Values estimated by a neural network for possibly hypothetical materials

1. Al18 Pd7 Ru5 Zn3 (P-1, #2): ML-DFT-r2SCAN imaginary part of the dielectric constant due to interband transitions at 0.75 eV 33.6
2. Ca1 In2 Si2 (P-3m1, #164): ML-DFT-r2SCAN imaginary part of the dielectric constant due to interband transitions at 0.75 eV 2.09
3. Mg1 Mn2 Y2 (P4/mbm, #127): ML-DFT-r2SCAN imaginary part of the dielectric constant due to interband transitions at 0.75 eV 42.3
4. Al8 Ti1 Y3 (R3m, #160): ML-DFT-r2SCAN imaginary part of the dielectric constant due to interband transitions at 0.75 eV 37.7
5. Y2MgP4Al3 (P-4m2): ML-DFT-r2SCAN imaginary part of the dielectric constant due to interband transitions at 0.75 eV 18.9
6. Y3ScSb4P2Se4 (P6/mmm): ML-r2SCAN+rVV10 imaginary part of the dielectric constant due to interband transitions at 0.75 eV 7.1
7. As4 Ni4 Sc5 (P2_1/m, #11): ML-DFT-r2SCAN imaginary part of the dielectric constant due to interband transitions at 0.75 eV 27.1
8. Al7Ga5Ag3B2 (P4/mmm): ML-DFT-r2SCAN imaginary part of the dielectric constant due to interband transitions at 0.75 eV 90
9. Pb1 Ta2 Te4 (Pm, #6): ML-r2SCAN+rVV10 imaginary part of the dielectric constant due to interband transitions at 0.75 eV 13.6
10. Ir2 Mg3 Sb2 (I2_12_12_1, #24): ML-DFT-r2SCAN imaginary part of the dielectric constant due to interband transitions at 0.75 eV 28.3
11. Bi2 In4 Sn3 (C2/m, #12): ML-r2SCAN+rVV10 imaginary part of the dielectric constant due to interband transitions at 0.75 eV 105
12. Cu1 La4 Ni4 Si6 Zn1 (P1, #1): ML-DFT-r2SCAN imaginary part of the dielectric constant due to interband transitions at 0.75 eV 36.3